These calculated values have been blurred a little, so none is exact.

For the Cl$_\text{C}$-Be$_\text{Si}$ associate in 4H-CSi, the pair binding energy (energy cost of separating the pair) for (Be$_\text{Si}$–Cl$_\text{C}$)[0] formed from Be$_\text{Si}$[2−] + Cl$_\text{C}$[2+] expected from approximate hybrid DFT (HSE06) is 3.2 eV.
Evaluating the pair binding energy (energy cost of separating the pair) for E$_F$ = E$_v$ + E$_g$/2 for Mg on Zn's site next to Sn on In's site in InGaZnO4 (P2/m, an ordered alloy) with approximate hybrid DFT (HSE06) gives about 0.23 eV.
For a system consisting of the H$_\text{i}$-v$_\text{Zr}$ associate in zircon-type O$_4$SiZr, the approximate DFT (r2SCAN) pair binding energy (energy cost of separating the pair) for (v$_\text{Zr}$–H$_\text{i}$)[−] formed from v$_\text{Zr}$[2−] + H$_\text{i}$[+] is 2.7 eV.
The approximate hybrid DFT (HSE06) value of the pair binding energy (energy cost of separating the pair) for n-type limit, E$_F$ = E$_c$ for Mo on W's site next to interstitial H in 2H-WS2 (P63/mmc) is -0.1 eV.
Within approximate DFT (r2SCAN), the pair binding energy (energy cost of separating the pair) for (C$_\text{O}$–Si$_\text{Hf}$)[4+] formed from C$_\text{O}$[4+] + Si$_\text{Hf}$[0] for C on O's site next to Si on Hf's site in monoclinic HfO2 (P21/c) comes to 2.84 eV.
Checked the approximate hybrid DFT (HSE06) pair binding energy (energy cost of separating the pair) for n-type limit, E$_F$ = E$_c$ for the Ge$_\text{C}$-Ge$_\text{C}$ associate in C (Fd$\bar{3}$m) and got about -2.83 eV.
Method: approximate DFT (r2SCAN); property: pair binding energy (energy cost of separating the pair) for (N$_\text{O}$–v$_\text{Y}$)[4+] formed from N$_\text{O}$[4+] + v$_\text{Y}$[0]; structure: the v$_\text{Y}$-N$_\text{O}$ associate in cubic O$_3$Y$_2$; value: about 4.7 eV.
Note that the approximate PBE0 pair binding energy (energy cost of separating the pair) for (Si$_\text{Al}$–v$_\text{N}$)[0] formed from Si$_\text{Al}$[+] + v$_\text{N}$[−] for the v$_\text{N}$-Si$_\text{Al}$ associate in wurtzite AlN is 1.5 eV.
The table lists the approximate PBE0 pair binding energy (energy cost of separating the pair) for (Ca$_\text{Al}$–Mg$_\text{Al}$)[0] formed from Ca$_\text{Al}$[0] + Mg$_\text{Al}$[0] for the Mg$_\text{Al}$-Ca$_\text{Al}$ associate in w-AlN as about 0.52 eV.
If approximate hybrid DFT (HSE06) is used for the F$_\text{i}$-v$_\text{In}$ associate in bixbyite In$_2$O$_3$ (remark: v_In–F_i(0) can rearrange into a lower defect; the host may rearrange around v_In–F_i(0); v_In–F_i can rearrange into a lower defect; v_In(+2) can rearrange into a lower defect; the host may rearrange around v_In(+2); F_i(+1) can rearrange into a lower defect; F_i can rearrange into a lower defect), the resulting pair binding energy (energy cost of separating the pair) for Fermi level at the host's own trapped hole's level is -0.1 eV.
If approximate hybrid DFT (HSE06) is used for the Na$_\text{i}$-In$_\text{Si}$ associate in diamond cubic Si (Fd$\bar{3}$m), the resulting pair binding energy (energy cost of separating the pair) for n-type limit, E$_F$ = E$_c$ is about 0.6 eV.
The value we adopt for the approximate DFT (r2SCAN) pair binding energy (energy cost of separating the pair) for (C$_\text{O}$–Ca$_\text{Al}$)[3+] formed from C$_\text{O}$[4+] + Ca$_\text{Al}$[−] of the Ca$_\text{Al}$-C$_\text{O}$ associate in alpha-Al$_2$O$_3$ (remark: the host may rearrange around C_O–Ca_Al(+3); C_O(+4) may not be converged) is 3.2 eV.
Here the pair binding energy (energy cost of separating the pair) for (C$_\text{N}$–S$_\text{N}$)[+] formed from C$_\text{N}$[0] + S$_\text{N}$[+] for the S$_\text{N}$-C$_\text{N}$ associate in wurtzite AlN (P6$_3$mc) is given by approximate hybrid DFT (HSE06) as 0.34 eV.
Approximate DFT (r2SCAN) pair binding energy (energy cost of separating the pair) for (Ga$_\text{Mg}$–Sc$_\text{Mg}$)[2+] formed from Ga$_\text{Mg}$[+] + Sc$_\text{Mg}$[+] for the Sc$_\text{Mg}$-Ga$_\text{Mg}$ associate in B1 MgO: about -0.3 eV.
